{"compound": "TaZnO3F", "space_group": "P-1", "system": "substitutional Al impurity at the Zn site (AlZn)", "method": "ML-hybrid DFT (HSE06)", "remark": "further charges may be stable", "(0/+1) defect level above the top of the valence band [eV]": 5.04}
{"compound": "Al3MgAs3Te", "space_group": "Pmc2_1", "system": "As vacancy (VAs)", "method": "ML-DD-RSH-CAM", "remark": "further charges may be stable", "(0/+1) defect level above the top of the valence band [eV]": 1.46}
{"compound": "AlNaSe2", "space_group": "I-42d", "system": "substitutional Mg impurity at the Na site (MgNa)", "method": "ML-r²SCAN with HSE06 band edges", "remark": "further charges may be stable", "(0/+1) defect level above the top of the valence band [eV]": 3.36}
{"compound": "GaCs3P2", "space_group": "P2_1/c", "system": "substitutional Si impurity at the Ga site (SiGa)", "method": "ML-r²SCAN+rVV10 with HSE06 band edges", "remark": "further charges may be stable", "(0/+1) defect level above the top of the valence band [eV]": 1.38}
{"compound": "BaB2Se4", "space_group": "Cccm", "system": "substitutional Cl impurity at the Se site (ClSe)", "method": "ML-hybrid DFT (HSE06)", "remark": "further charges may be stable", "(0/+1) defect level above the top of the valence band [eV]": 2.10}
{"compound": "AgCs5P2", "space_group": "P6_3/mmc", "system": "native Ag interstitial (Ag_{i})", "method": "ML-r²SCAN with HSE06 band edges", "remark": "further charges may be stable", "(0/+1) defect level above the top of the valence band [eV]": 0.91}
{"compound": "Ba2Na2O3", "space_group": "P6_3/mmc", "system": "O vacancy (VO)", "method": "ML-DD-RSH-CAM", "remark": "further charges may be stable", "(0/+1) defect level above the top of the valence band [eV]": 4.44}
{"compound": "V2Ca2O7", "space_group": "P-1", "system": "substitutional N impurity at the O site (N_{O})", "method": "ML-r²SCAN with HSE06 band edges", "remark": "further charges may be stable", "(0/+1) defect level above the top of the valence band [eV]": 1.97}
{"compound": "SiS2", "space_group": "Ibam", "system": "P on Si's site", "method": "ML-r²SCAN+rVV10 with HSE06 band edges", "remark": "further charges may be stable", "(0/+1) defect level above the top of the valence band [eV]": 2.04}
{"compound": "BiCuPdSe3", "space_group": "P212121", "system": "Ni on Cu's site", "method": "ML-hybrid DFT (HSE06)", "remark": "further charges may be stable", "(0/+1) defect level above the top of the valence band [eV]": 0.59}
{"compound": "Hf3Ca2O8", "space_group": "C2/m", "system": "substitutional Al impurity at the Hf site (AlHf)", "method": "ML-DD-RSH-CAM", "remark": "further charges may be stable", "(0/+1) defect level above the top of the valence band [eV]": 1.94}
{"compound": "wurtzstannite ZnCu2SiSe4", "system": "substitutional Mg impurity at the Cu site (MgCu)", "method": "ML-r²SCAN with HSE06 band edges", "remark": "further charges may be stable", "(0/+1) defect level above the top of the valence band [eV]": 1.69}
{"compound": "Bi3GdO6", "space_group": "P-42m", "system": "substitutional Ho impurity at the Gd site (HoGd)", "method": "ML-hybrid DFT (HSE06)", "remark": "further charges may be stable; 4f levels left out", "(0/+1) defect level above the top of the valence band [eV]": 0.37}
{"compound": "Ag2HgGeTe2S2", "space_group": "C2", "system": "Cr on Te's site", "method": "ML-r²SCAN+rVV10 with HSE06 band edges", "remark": "further charges may be stable", "(0/+1) defect level above the top of the valence band [eV]": 0.31}
{"compound": "TlCaC3O6", "space_group": "R3", "system": "O vacancy (VO)", "method": "ML-DD-RSH-CAM", "remark": "further charges may be stable", "(0/+1) defect level above the top of the valence band [eV]": 3.57}
{"compound": "Bi2Te2Se", "space_group": "R-3m", "system": "interstitial H atom (H_{i})", "method": "ML-DD-RSH-CAM", "remark": "further charges may be stable", "(0/+1) defect level above the top of the valence band [eV]": 0.62}